compound, symmetry, system, method, remark, result
SiS2, P21/c, Al-for-Si substitution, ML-HSE06, further charges may be stable, (1-/0) level relative to the valence band maximum 0.8 eV
As0.06Sb0.38Te0.29Se0.27 glass, -, -, ML-r2SCAN+rVV10, a learned potential made the glass, density 5.5 g/cm^3
Hf6AlZnFe8, P-4, -, ML-r2SCAN, -, shear modulus of elasticity 72 GPa
ZnGa2SiAs4, I-42m, -, ML-HSE06, -, predicted energy gap 1.7 eV
Hg0.25Zn0.75Se/GaSb on In0.125Al0.875As(001), -, -, ML-HSE06 + spin-orbit coupling, this method failed a lab check, conduction band offset E_c(GaSb) − E_c(Hg0.25Zn0.75Se) 0.6 eV
"amorphous SiO2/HfO2 with a mixed-oxide dipole layer (50% Pb, 50% Ti)", -, -, ML-r2SCAN, a learned potential made the glass; this method failed a lab check; the HfO2 is largely crystalline, threshold voltage shift ΔV_th -0.49 V
BaYTl2 (100), P4/mmm, -, ML-RPBE, -, adsorption energy of atomic nitrogen at the GGA-RPBE level -1.0 eV
Rb2Ag4S3, C2/m, C on S's site, ML-r2SCAN with HSE06 band edges, further charges may be stable, (1-/0) level relative to the valence band maximum 0.8 eV